ML estimates (not calculations):

Calculations on Al₅W₁₁Ti₂ in I4 with ML-DFT-r2SCAN yield a shear modulus of 113 GPa.

With ML-r²SCAN with hybrid band edges, we obtain for a-Si₀.₆Ga₀.₄O₁.₈ deposited on GaP (remark: a learned potential made the glass; this method failed a lab check) a CBO (Si₀.₆Ga₀.₄O₁.₈ − GaP) of 1.50 eV.

With ML-r²SCAN+rVV10, we obtain for the Ga_In + In_Ga antisite pair in Ga₅In₂₁Sc₁₄P₄₀ in P2₁2₁2₁ (charge: 0) a total energy change on exchanging the positions of two nearby atoms of -0.28 eV.

With ML-DFT-r2SCAN, we obtain for amorphous Hf40Zr38Ta13Mg9 oxide (remark: a learned potential made the glass) a dielectric constant κ (static) of 20.7.